These calculated values have been blurred a little, so none is exact

At the approximate HSE06 level, the C_O-Mg_Hf complex in polar orthorhombic HfO2 (remark: the host may rearrange around C_O(+6); C_O(+6) may not be converged) shows a binding energy (positive if they attract) (C_O(+6) + Mg_Hf(-2) → C_O–Mg_Hf(+4)) of 2.97 eV.

At the approximate HSE06 level, a single O interstitial next to an interstitial H atom in zinc-blende SiGe in F-43m (an ordered alloy) shows a binding energy (positive if they attract) (Fermi level at mid-gap) of 0.24 eV.

According to approximate HSE06, a complex of a V_Hf vacancy and a H_i interstitial in hafnon, HfSiO4 has an energy released by the reaction v_Hf(-2) + H_i(+1) → v_Hf–H_i(-1) of 3.27 eV.

At the approximate HSE06 level, a P dopant on a C site neighboring a vanadium dopant on a Si site in 4H-SiC in P6_3mc, hexagonal shows an E_bind for E_F at midgap (energy cost of separating the pair) of 0.84 eV.